Compound & Functional & Remark & Formation energy [eV atom⁻¹] \\
\hline
glassy Si$_{20}$As$_{23}$Se$_{57}$ & ML-r2SCAN+D3 & a learned potential made the glass & -0.22 \\
glassy 80.9SiO$_{2}$-12.4Y$_{2}$O$_{3}$-6.7SrO (mol%) & ML-DFT-r2SCAN & a learned potential made the glass & -3.14 \\
glassy Si$_{0.57}$Mg$_{0.43}$O$_{1.324}$N$_{0.164}$ & ML-DFT-r2SCAN & a learned potential made the glass & -2.69 \\
glassy 54.4SiO$_{2}$-43.1MgO-2.6Al$_{2}$O$_{3}$ (mol%) & ML-DFT-r2SCAN & a learned potential made the glass & -2.93 \\
amorphous Y75Si16Mg9 oxide & ML-DFT-r2SCAN & a learned potential made the glass & -3.47 \\
a-SiTiON (31 at.% Si, 3.1 at.% Ti, 61.3 at.% O and 4.6 at.% N) & ML-DFT-r2SCAN & a learned potential made the glass & -2.78 \\
amorphous As22Si15Te4S44Se15 & ML-r2SCAN+D3 & a learned potential made the glass & -0.28 \\
glassy 64.6MgO-11.6Ga$_{2}$O$_{3}$-10.4Ta$_{2}$O$_{5}$-13.4SrO (mol%) & ML-DFT-r2SCAN & a learned potential made the glass & -2.81 \\
glassy Si$_{0.62}$Sr$_{0.32}$Y$_{0.06}$O$_{1.081}$N$_{0.38}$ & ML-DFT-r2SCAN & a learned potential made the glass & -2.61 \\
amorphous As76Mg24 oxide & ML-DFT-r2SCAN & a learned potential made the glass & -2.09 \\
glassy Si$_{0.63}$Y$_{0.25}$Ta$_{0.12}$O$_{0.968}$N$_{0.645}$ & ML-DFT-r2SCAN & a learned potential made the glass & -2.33 \\
glassy 74.2SiO$_{2}$-21.4La$_{2}$O$_{3}$-4.4Sc$_{2}$O$_{3}$ (mol%) & ML-DFT-r2SCAN & a learned potential made the glass & -3.27 \\
amorphous Ge23Ga5Al5Se67 & ML-r2SCAN+D3 & a learned potential made the glass & -0.28 \\
glassy 81SiO$_{2}$-19TiO$_{2}$ (mol%) & ML-DFT-r2SCAN & a learned potential made the glass & -2.94 \\
glassy Sb$_{21}$Ge$_{15}$S$_{64}$ & ML-r2SCAN+D3 & a learned potential made the glass & -0.24 \\
amorphous Ge23Ga7Se70 & ML-r2SCAN+D3 & a learned potential made the glass & -0.21 \\